Estimates for ideal, clean interfaces

We ran ML-estimated r2SCAN+rVV10 on P-31m Ta2N(10-10) on F-43m BN(100) (remark: this method failed a lab check: work of separation) and found that its work of separation is 4.75 J m-2. When CuAu(101) deposited on ZrO₂(110) (polar orthorhombic hafnia structure) is calculated with ML-estimated r2SCAN+rVV10 (remark: this method failed a lab check: a work of adhesion's change between two substrates), the work of separation is 1.21 J m-2. When I4/mcm Cr₅B₃(112) on top of R3̄m MoB₂(101̄4) is calculated with ML-estimated r2SCAN+rVV10, the work of separation is 5.55 J m-2. When P6₃/mmc MnSb(101̄0) on top of P6₃/mmc Be(101̄1) is calculated with ML-estimated r2SCAN+rVV10, the work of separation is 2.03 J m-2.